Estimates, from a fitted model

ML-estimated fundamental band gap [electronvolts]:
Ag0.015Cu0.135Bi2Se3 0.63
NiGa2Se4 1.17
Rb2Ti0.02W0.98Cl6 1.65
SnS0.96Se0.04 1.10
Ga0.47In1.53Se3 1.99
Sc1.76Zn0.24Cl3 0.99
Nd0.98Fe0.97Al0.03O3 2.12
CdBi3S2IO3 1.61
CsCd4Ga5Se12 2.28
Rb2LiTlSe3 1.63
Zn0.93Mn0.07Ga2Se4 2.42
Cs2ZnSn3O8 3.65
Lu0.67Tb0.33VO4 [I41/amd] 3.60
Ca0.4Ba0.6TiO3 3.43
SrCdSiSe4 2.91
Cs3Bi2I2.98Br6.02 2.26